{"compound": "tetragonal Ba2ZnN2(001) on top of cubic CoCr2O4(100)", "method": "ML-r2SCAN+rVV10 with HSE06 band edges", "hole barrier from the film into the substrate [eV]": 1.53}
{"compound": "R-3m CdCN2(01-12) on Cm ScAl3N4(010) [wurtzite (11-20)]", "method": "ML-r2SCAN+rVV10 with HSE06 band edges", "hole barrier from the film into the substrate [eV]": 0.20}
{"compound": "tetragonal SmSF(001) on top of tetragonal ZrO2(001)", "method": "ML-r2SCAN+rVV10 with HSE06 band edges", "remark": "4f levels left out", "hole barrier from the film into the substrate [eV]": 2.08}
{"compound": "P3221 SiO2(01-11) on Pnnm OsSb2(110)", "method": "ML-r2SCAN+rVV10 with HSE06 band edges", "hole barrier from the film into the substrate [eV]": -3.51}
{"compound": "columbite CaNb2O6(100) on top of orthorhombic SrCaGe(100)", "method": "ML-r2SCAN+rVV10 with HSE06 band edges", "hole barrier from the film into the substrate [eV]": -4.59}
{"compound": "cubic SrTiO3(100) on top of monoclinic BiO2(111)", "method": "ML-r2SCAN+rVV10 with HSE06 band edges", "hole barrier from the film into the substrate [eV]": 0.68}
{"compound": "orthorhombic K2Se3(010) on top of cubic Ge(100)", "method": "ML-r2SCAN+rVV10 with HSE06 band edges", "hole barrier from the film into the substrate [eV]": -1.40}
{"compound": "cubic CdS(110) on top of cubic Cu3NbS4(110)", "method": "ML-r2SCAN+rVV10 with HSE06 band edges", "hole barrier from the film into the substrate [eV]": -0.74}
{"compound": "trigonal SiO2(01-11) on top of trigonal SrMg2Bi2(0001)", "method": "ML-r2SCAN+rVV10 with HSE06 band edges", "hole barrier from the film into the substrate [eV]": -5.31}
{"compound": "I-42d CuGaSe2(110) on P63/m Ba4Ta2O9(0001)", "method": "ML-r2SCAN+rVV10 with HSE06 band edges", "hole barrier from the film into the substrate [eV]": 1.10}
{"compound": "orthorhombic GeS(001) on top of trigonal Ge2Sb2Te5(0001)", "method": "ML-r2SCAN+rVV10 with HSE06 band edges", "hole barrier from the film into the substrate [eV]": -0.36}
{"compound": "Fm-3m KF(100) on P63/mmc LaSeF(10-10)", "method": "ML-r2SCAN+rVV10 with HSE06 band edges", "hole barrier from the film into the substrate [eV]": -3.66}